Output of a DFT surrogate for known or invented materials

- ScZrBi (P4/nmm): ML-r2SCAN+rVV10 bulk modulus B0 85 GPa